ML estimates for real and hypothetical materials (not simulated directly).

compound & space group & theory & E_coh per atom [eV/atom] \\
\hline
As2Ba4Bi & I-42d & ML-r2SCAN+rVV10 & 3.77 \\
Ni2HfBi & P63/mmc & ML-r2SCAN+rVV10 & 5.04 \\
AlCuFrO3 & P3 & ML-r2SCAN & 4.87 \\
Nb11O50P9 & P-4 & ML-r2SCAN & 6.19 \\
Sc4PtMg3 & P4/mmm & ML-r2SCAN & 3.73 \\
Cu3YZr & Cmcm & ML-r2SCAN & 4.44 \\
Ge23LiN24V72 & Fmm2 & ML-r2SCAN & 5.26 \\
Ba2SrB2S6 & C2/m & ML-r2SCAN+rVV10 & 5.07 \\